Estimates for ideal, clean interfaces

Within ML-estimated r²SCAN+rVV10, TiSi2(111) [Fddd]/Pd2Si(10-10) is found to have a work of separation per unit area of 2.95 J/m². TiN(100)/SrBi2O4(100) was studied in ML-estimated r²SCAN+rVV10 (remark: this method failed a lab check: work of separation), where its work of separation per unit area equals 0.68 J/m². Within ML-estimated r²SCAN+rVV10, monoclinic MoTe2(001)/Y2SiO5(10-1) (remark: this method failed a lab check: work of separation) is found to have a work of separation per unit area of 0.33 J/m². MoB2(10-14)/Zr(10-11) was studied in ML-estimated r²SCAN+rVV10, where its work of separation per unit area equals 4.45 J/m². the ZrO2-terminated cubic perovskite-structured BaZrO3(001)/Ce(111) interface was studied in ML-estimated r²SCAN+rVV10 (remark: this method failed a lab check: a work of adhesion's change between two substrates), where its interface separation energy equals 1.58 J/m². Within ML-estimated r²SCAN+rVV10, CaAg(010)/InP(110) (remark: this method failed a lab check: work of separation) is found to have a work of separation per unit area of 1.47 J/m². Within ML-estimated r²SCAN+rVV10, TiN(001) on B-ended W2B(001) (CuAl2 structure) (remark: this method has passed no lab check, and failed one on pairs that react) is found to have an interface separation energy of 2.18 J/m². Within ML-estimated r²SCAN+rVV10, IrO2(101)/tetragonal GeO2(110) (remark: this method failed a lab check: work of separation) is found to have a work of separation per unit area of 1.16 J/m². Ni2In3(10-10)/Mg(0001) was studied in ML-estimated r²SCAN+rVV10, where its work of separation per unit area equals 2.02 J/m². Within ML-estimated r²SCAN+rVV10, YMg(100)/Mg4Ta2O9(0001) (remark: this method failed a lab check: work of separation) is found to have a work of separation per unit area of 1.22 J/m². Within ML-estimated r²SCAN+rVV10, ZrGe2(021)/Ni2Si(101) is found to have a work of separation per unit area of 2.74 J/m². Within ML-estimated r²SCAN+rVV10, Pnma TiB(001) on I4/m Ga2Te5(121) (remark: this method failed a lab check: work of separation) is found to have a work of separation per unit area of 2.58 J/m².